compound, space group, case, functional, remark, result
Ag6SbO12, R-3, (21-34) surface, ML-r2SCAN meta-GGA, -, work function Φ 6.39 eV
CsAgIn4, P4/nmm, (112) surface, ML-r²SCAN+rVV10, -, specific surface energy 0.52 J/m²
Ca₃Ni₆N₄As₂, #71, (130) surface, "ML-BEEF-vdW, on RPBE's structures", -, CH₃ adsorption energy (BEEF-vdW) 0.56 eV
"amorphous hafnium zirconium oxynitride (Zr/(Hf+Zr) = 0.38, N/(N+O) = 0.39)", -, -, ML-r2SCAN meta-GGA, a learned potential made the glass, low-frequency dielectric constant 25.9
Cs2SrP2O7, C2/c, (10-1) surface, ML-r²SCAN+rVV10, -, specific surface energy 0.50 J/m²
amorphous SiO₂/HfO₂ interface modified by an oxide layer of 75 at.% Po and 25 at.% V on a cation basis, -, -, ML-r2SCAN meta-GGA, a learned potential made the glass; this method failed a lab check; the HfO2 is largely crystalline, threshold voltage shift -0.856 V
FrInAs2S7, C2, -, ML-r²SCAN+rVV10, -, valence-band hole effective mass 1.97 m₀
amorphous Si₀.₈La₀.₁₅Ta₀.₀₅O₁.₉₅, -, -, an ML model of a learned potential, -, specific mass 3.05 g/cm^3
Ag2GaAlS4, I4cm, -, ML-r²SCAN+rVV10, -, shear modulus of elasticity 17.6 GPa
amorphous Al₀.₇₄Mg₀.₂₆O₁.₃₇, -, -, an ML model of a learned potential, -, specific mass 2.88 g/cm^3
amorphous Zr69Fe20P11 oxide, -, -, ML-r²SCAN+rVV10, a learned potential made the glass, gravimetric density 5.05 g/cm^3
KFe₆Si₄O₁₇, #98, -, ML-r²SCAN+U, -, formation energy per atom -2.31 eV per atom
stack of two CdCr₂S₄ monolayers, -, -, ML-r²SCAN+rVV10, this method failed a lab check, work of adhesion 0.394 J/m²
W3Os on amorphous HfSiO4 with 4.5 O/nm² between them, -, -, ML-r2SCAN meta-GGA, a learned potential made the glass, unrelaxed work of separation 1.63 J/m²
SnPbCl₈, #1, -, ML-r²SCAN+rVV10, -, conduction-band effective mass 1.34 m₀
HfTi₃Co₈Si₈, #139, -, ML-r2SCAN meta-GGA, -, bulk resistivity at room temperature 35.5 micro-ohm cm